Calculated results with some random noise added

When the vacancy–O complex (V_Si–O_i) in 4H-silicon carbide is calculated with approximate HSE06 (remark: v_Si–O_i(-2) can rearrange into a lower defect; v_Si–O_i can rearrange into a lower defect; v_Si can rearrange into a lower defect), the association energy (V_Si[-2] + O_i[0] ⇌ (V_Si–O_i)[-2], energy cost of separating the pair) is 2.18 eV.
We ran approximate HSE06 on the Zn–vacancy complex (ZnGa–VN) in gallium nitride (GaN) and found that its association energy (neutral pair from neutral constituents, energy cost of separating the pair) is 4.09 eV.
We ran approximate HSE06 on the N–Y complex (NO–YHf) in baddeleyite-type hafnia (remark: the host may rearrange around N_O–Y_Hf(+2); the host may rearrange around N_O(+3)) and found that its association energy (N_O[+3] + Y_Hf[-1] ⇌ (N_O–Y_Hf)[+2], energy cost of separating the pair) is 0.75 eV.
We ran approximate HSE06 on the Mg–N complex (MgZn–NO) in IGZO (InGaZnO4) (space group P2/m) (ordered mixed crystal) (remark: Mg_Zn–N_O(+4) has rearranged away from the named sites; Mg_Zn–N_O(+4) may not be converged; N_O(+4) may not be converged) and found that its association energy (Mg_Zn[0] + N_O[+4] ⇌ (Mg_Zn–N_O)[+4], energy cost of separating the pair) is -0.55 eV.
We ran approximate HSE06 on the N–Ti complex (NO–TiZr) in m-zirconium dioxide and found that its association energy (N_O[+4] + Ti_Zr[0] ⇌ (N_O–Ti_Zr)[+4], energy cost of separating the pair) is 1.04 eV.
When the Ta–Y complex (TaHf–YHf) in ordered Hf0.5Zr0.5O2 (space group Pc) (ordered mixed crystal) is calculated with approximate HSE06, the association energy (neutral pair from neutral constituents, energy cost of separating the pair) is 4.33 eV.
When Y on Ge's site next to a vacancy of O in alpha-quartz GeO2 (space group P3121) is calculated with approximate HSE06 (remark: the host may rearrange around Y_Ge–v_O(-1); Y_Ge can rearrange into a lower defect), the association energy (Y_Ge[-1] + V_O[0] ⇌ (Y_Ge–V_O)[-1], energy cost of separating the pair) is 0.62 eV.
When the Mg–Te complex (MgGa–TeAs) in gallium arsenide (GaAs) is calculated with approximate HSE06, the association energy (Mg_Ga[-1] + Te_As[+1] ⇌ (Mg_Ga–Te_As)[0], energy cost of separating the pair) is 0.28 eV.
We ran approximate HSE06 on the F–Zr complex (FO–ZrY) in cubic yttria and found that its association energy (F_O[+1] + Zr_Y[+1] ⇌ (F_O–Zr_Y)[+2], energy cost of separating the pair) is -0.21 eV.
We ran approximate HSE06 on the O–Si complex (ON–SiB) in hexagonal boron nitride and found that its association energy (Fermi level at the valence band maximum, energy cost of separating the pair) is -0.81 eV.
When the N–Cu complex (N_O–Cu_i) in α-aluminum oxide is calculated with approximate HSE06 (remark: the host may rearrange around N_O–Cu_i(-2); the host may rearrange around Cu_i(-1)), the association energy (N_O[-1] + Cu_i[-1] ⇌ (N_O–Cu_i)[-2], energy cost of separating the pair) is 0.34 eV.
When B on Al's site next to B on Al's site in wurtzite AlN (space group P63mc) is calculated with approximate HSE06, the association energy (neutral pair from neutral constituents, energy cost of separating the pair) is -0.39 eV.